Estimates, from a fitted model

Columns: ML-estimated θ_D [K]; ML-estimated highest Γ-point phonon frequency [cm⁻¹]; ML-estimated room-temperature thermal conductivity [W/(m K)]; ML-estimated volume per atom [Å³]
Sn2Cu2Lu = 244 227 33.0 19.6
Rh0.85Mg0.15In3 = 227 238 8.5 22
Pb2Re2O7 = 327 668 3.72 13.4
Ba0.81Sr0.19Pb3 = 130 127 9.8 33
Co2HfSi2 = 465 524 39.0 13.4
SrSi2Ge9 = 325 347 9.2 21
Cu9Cd4 = 268 225 163 14.2
NaCd4CoP4 = 253 362 1.97 21